At the ML-DFT (r2SCAN) level, rhombohedral C3LiNa3O11Zn3 in R-3, rhombohedral shows a conduction-band effective mass of 0.58 m_0.
According to ML-r2SCAN+rVV10 with HSE06 band edges, Pmc21 ScAlN2(010) [wurtzite (10-10)] on I4/mmm Sr3Ti2O7(001) has a barrier height for holes going from ScAlN2 to Sr3Ti2O7 of 1.68 eV.
According to ML-DFT (r2SCAN), tetragonal ZrNi6Ga intermetallic in P4/mmm, tetragonal has a plasma frequency of 2.87 eV.
At the ML-hybrid DFT (HSE06) level, orthorhombic AsO4V in Pnma, orthorhombic shows a predicted band-gap energy of 3.25 eV.
At the ML-r2SCAN+rVV10 with HSE06 band edges level, the tetragonal YSi2(001)/monoclinic Ta2O5(110) contact (remark: this method failed a lab check) shows a Schottky barrier to the conduction band of 0.96 eV.
According to ML-DFT (r2SCAN), orthorhombic Ag2B2GeO8Si in Pmn2_1, orthorhombic has a bulk modulus B_0 of 128 GPa.
At the ML-r2SCAN+rVV10 level, the (103) surface plane of tetragonal NiGa2Sb3 (nickel gallium antimonide) in P4/mmm, tetragonal shows a surface energy of 0.54 J m⁻².
According to ML-DFT (r2SCAN), GaTa on amorphous Al2O3 (remark: a learned potential made the glass) has an ideal work of separation with unrelaxed surfaces of 0.91 J m⁻².